Formula  Method  Remark  Ideal work of separation (W$_{sep}$) [J/m²]
cubic ThO$_2$(110) with a face-centered cubic Pt(100) overlayer  ML-r2SCAN+rVV10  this method failed a lab check  1.58